Estimates from a network trained on simulations for known or invented materials (not calculations).

Calculations on lanthanum hexaboride (111) with a rhodium(111) overlayer with ML-r²SCAN+rVV10 (remark: this method failed a lab check) yield a work of separation of 3.30 J/m².

Calculations on Ta-terminated ditantalum boride (001) with a bismuth(0001) overlayer with ML-r²SCAN+rVV10 (remark: this method failed a lab check) yield a work of separation of 1.95 J/m².